Values estimated by a neural network for known or invented materials (not calculations):

## amorphous Sr56Si38Al6 oxide
ML-r2SCAN meta-GGA results
remark: a learned potential made the glass
ΔE_form: -3.19 eV per atom

## monoclinic K3CeNp2Se6 in C2/m, (101) slab
ML-r2SCAN+rVV10 results
ionisation energy: 3.00 eV

## Mg dissolved in Al at 900 K
ML-r2SCAN meta-GGA results
grain-boundary segregation free energy ΔG_seg: -0.31 eV

## NdSb(100)/SrZrN2(10-14) interface
ML-r2SCAN+rVV10 results
remark: this method failed a lab check
work of separation (WoS): 0.78 J/m²

## CdBe3Se4 in P-43m, Cd vacancy
ML-HSE06 hybrid DFT results
remark: further charges may be stable
charge-state transition level (0/-) referenced to the VBM: 0.83 eV

## InGaAs2 covered by a-Dy2O3
ML-r2SCAN with hybrid band edges results
remark: a learned potential made the glass; this method failed a lab check; 4f levels left out
CBO (Dy2O3 relative to InGaAs2): 2.40 eV

## interface of In0.1875Ga0.8125As0.0625Sb0.9375 with Al0.125Ga0.875As0.0625Sb0.9375 grown on GaSb(001)
ML-HSE06 with spin–orbit coupling results
remark: this method failed a lab check
VBO (In0.1875Ga0.8125As0.0625Sb0.9375 relative to Al0.125Ga0.875As0.0625Sb0.9375): 0.10 eV

## monoclinic Li5Cu3Ti4O12 in C2/m
ML-HSE06 hybrid DFT results
estimated energy gap: 2.81 eV

## tetragonal Li8Mg4SnGe3S16 in I-42m
ML-r2SCAN+rVV10 results
remark: without LO-TO splitting
ω_max(Γ): 432 cm⁻¹

## apatite-type Sr5(AsO4)3Cl, O-site N, in the growth that favours it most
ML-r2SCAN+rVV10 with HSE06 band edges results
remark: further charges may be stable
defect formation enthalpy with the Fermi energy at midgap: 3.21 eV

## olivine-type Mn2GeSe4, Ge_Mn + Mn_Ge antisite pair, charge: 0
ML-r2SCAN meta-GGA results
total energy change on exchanging the positions of two nearby atoms: 1.24 eV

## stack of two NbAsSe monolayers
ML-r2SCAN+rVV10 results
remark: this method failed a lab check
reversible work of separation per unit interface area: 0.430 J/m²

## interface of SrGeO3 with PbHf0.25Ti0.75O3 grown on Sr0.5Pb0.5Ti0.75Ge0.25O3(001)
an ML model of a dielectric-dependent hybrid with spin–orbit coupling results
remark: this method failed a lab check
VBO (SrGeO3 relative to PbHf0.25Ti0.75O3): -1.01 eV

## SrHf on amorphous Al2O3 with 7 O/nm² between them
ML-r2SCAN meta-GGA results
remark: a learned potential made the glass; this method failed a lab check
effective metal work function: 3.10 eV

## W(110) on Ti-ended CaTiO3(010) (orthorhombic perovskite structure)
ML-r2SCAN+rVV10 results
remark: this method failed a lab check
interfacial cleavage energy: 2.26 J/m²

## rhombohedral TiTa2W2C5 in R-3m
ML-r2SCAN meta-GGA results
B_0: 344 GPa

## orthorhombic BiNb2S4 in Imm2
ML-r2SCAN+rVV10 results
B_0: 67 GPa

## monoclinic La4N2Se2Te in C2/m, (001) slab, from the bulk band edges
ML-r2SCAN meta-GGA results
ionisation energy: 5.38 eV

## amorphous germanium-arsenic-tellurium (15 at.% Ge, 13 at.% As and 72 at.% Te)
an ML model of a learned potential results
density (d): 5.36 g cm⁻³

## rhombohedral Mn2InNbO6 in R3
ML-r2SCAN+U results
electron band mass: 1.28 m_0

## orthorhombic CuBe2AlS4 in Pnma, (001) slab
ML-r2SCAN+rVV10 results
ionisation energy: 5.85 eV

## amorphous Mg19.2Y15.2Si10.3O40.9N14.4
ML-r2SCAN meta-GGA results
remark: a learned potential made the glass
ΔE_form: -2.67 eV per atom

## monoclinic Y5Pt2 in C2/c, (001) slab
ML-r2SCAN meta-GGA results
surface energy per unit area: 1.14 J/m²

## Tl(0001)/BaSO4(001) (baryte structure) interface
ML-r2SCAN+rVV10 with HSE06 band edges results
n-type Schottky barrier: 3.57 eV